Neural-network predictions for known or invented materials

Within ML-r²SCAN+U, CoInCrO4 (Imma) (at 300 K) is found to have an isotopically pure lattice thermal conductivity of 21 W/(m K).
AgCaAlTe3 (C2221) was studied in an ML model of an optimally tuned hybrid with spin-orbit coupling, where its predicted band gap equals 2.3 eV.
Ta6Ni11ZnHg2 (P4mm) was studied in ML-r2SCAN, where its predicted band gap equals 0.0 eV.
Within ML-r²SCAN+rVV10, Ca0.49Ge0.47Ba0.04Ox glass (remark: a learned potential made the glass) is found to have a Young's modulus of 68 GPa.